Approximate values from a learned model (not first-principles results)

1. ClInO$_{3}$Ra$_{2}$ (space group P4/nmm), (100)-oriented surface: ML-r²SCAN IP 4.11 eV
2. O$_{5}$SeY$_{2}$ (space group P2$_{1}$/c), (100)-oriented surface: ML-r²SCAN IP 6.41 eV
3. CaS$_{2}$Sn (space group R$\bar{3}$m), (10$\bar{1}$4)-oriented surface: ML-r²SCAN IP 4.17 eV
4. C$_{8}$H$_{5}$Mn$_{2}$NO$_{8}$ (space group P$\bar{1}$), ($\bar{1}$13)-oriented surface: ML-r²SCAN+U IP 5.22 eV
5. CaCs$_{3}$Te$_{7}$Y$_{3}$ (space group R3m), (01$\bar{1}$8)-oriented surface: ML-r²SCAN+rVV10 IP 4.37 eV
6. FrSbSe$_{2}$ (space group C2/c), (010)-oriented surface: ML-r²SCAN+rVV10 IP 4.25 eV
7. CaO$_{4}$Sb$_{2}$ (space group C2/m), (11$\bar{2}$)-oriented surface: ML-r²SCAN IP 5.52 eV
8. LuNiSe$_{3}$ (space group R$\bar{3}$), (0001)-oriented surface: ML-r²SCAN+rVV10 IP 6.05 eV